Neural-network predictions for known or invented materials

| compound | method | valence offset (film less substrate) [eV] |
|---|---|---|
| AlF3(01-12)/tetragonal GeO2(100) interface | ML-r2SCAN+rVV10 with HSE06 band edges | -2.44 |
| CdF2(110)/In4Sn3O12(100) interface, lattice match 2 | ML-r2SCAN+rVV10 with HSE06 band edges | -1.67 |
| hexagonal Si3N4(10-10)/MnF2(100) interface, lattice match 2 | ML-r2SCAN+rVV10 with HSE06 band edges | -0.04 |
| AgScO2(01-12)/AlP(110) interface | ML-r2SCAN+rVV10 with HSE06 band edges | -1.22 |
| NaCl(100)/InGaN2(100) [wurtzite (11-20)] interface | ML-r2SCAN+rVV10 with HSE06 band edges | -3.08 |
| Immm LiC(112) on Pa-3 MgTe2(110), fit 2 | ML-r2SCAN+rVV10 with HSE06 band edges | -2.54 |
| Xe(100)/MoO3(100) interface | ML-r2SCAN+rVV10 with HSE06 band edges | 1.52 |
| ZrS2(0001)/TeO2(110) interface, lattice match 2 | ML-r2SCAN+rVV10 with HSE06 band edges | -0.47 |
| I41/amd TiO2(101) on I4/mmm Sr4As2O(001) | ML-r2SCAN+rVV10 with HSE06 band edges | -3.36 |
| CaS(100)/TiS2(0001) interface | ML-r2SCAN+rVV10 with HSE06 band edges | -0.03 |
| AgCl(111)/SrTiO3(100) interface | ML-r2SCAN+rVV10 with HSE06 band edges | 0.89 |
| MgSe2(100)/HfSe3(001) interface | ML-r2SCAN+rVV10 with HSE06 band edges | -0.13 |
| RbAgO(110)/Ta3N5(001) interface, lattice match 2 | ML-r2SCAN+rVV10 with HSE06 band edges | -1.68 |
| K2SO4(001)/SrSb2O6(10-12) interface | ML-r2SCAN+rVV10 with HSE06 band edges | 0.23 |
| CaBr2(110)/LaRhO3(100) interface, lattice match 3 | ML-r2SCAN+rVV10 with HSE06 band edges | -1.49 |
| Cu3NbSe4(110)/ScPdSb(110) interface | ML-r2SCAN+rVV10 with HSE06 band edges | -1.56 |